# ML estimates for possibly hypothetical materials

CaZn₃In₂ (space group Cmcm) by ML-DFT-r2SCAN -> B 52 GPa
Sr₈Co₂Zn (space group C2/m) by ML-DFT-r2SCAN -> B 16 GPa
ZrCuP2 (space group P4/nmm) by ML-DFT-r2SCAN -> B 140 GPa
BaMo₂PbS₆ (space group Imma) by ML-DFT-r2SCAN -> B 52 GPa